{"formula": "NiMnY2O6", "sg": "P21/c", "xc": "ML-r²SCAN+U", "lead of parallel spins over the best other order [meV per magnetic atom]": 10}